Machine-learning estimates, not calculations

| Formula | Space group | System | Functional | Remark | Result |
|---|---|---|---|---|---|
| β-Ga2O3 | - | nearest-neighbour configuration of the Ag-on-Ga substitution and Fe on the Ga sublattice | ML-estimated HSE06 | - | binding energy when E_F lies at the host's own trapped hole's level 0.02 eV |
| polar orthorhombic HfO2 | Pca21 | Be at a Hf site paired with Hf in place of one O atom | ML-predicted HSE06 | shallow levels aren't counted | thermodynamic charge transition level (-1/-2) from the valence band 4.38 eV |
| TaC | Fm-3m | Sn_Ta + V_Ta complex, rock-salt | surrogate r2SCAN | - | migration barrier 4.86 eV |
| wurtzite BeO | - | Li on Be's site next to N on O's site | ML-predicted HSE06 | - | binding energy of the neutral pair 1.74 eV |
| InGaZnO4 | P2/m | P_Zn-V_Zn pair, an ordered alloy | surrogate HSE06 | shallow levels aren't counted | +2/+1 charge-state transition energy above the VBM 0.39 eV |
| SiC | F-43m | migration of interstitial W, 3C, charge +4 | estimated HSE06 | - | rate-limiting migration barrier 2.65 eV |
| wurtzite ZnO | P63mc | extra Zn atom between lattice sites next to the F_O substitutional defect | ML-predicted HSE06 | - | binding energy of the +3 complex -1.17 eV |
| cubic BN | - | 1NN complex of one C atom in place of a host B atom with an extra K atom between lattice sites | estimated HSE06 | - | neutral binding energy 2.72 eV |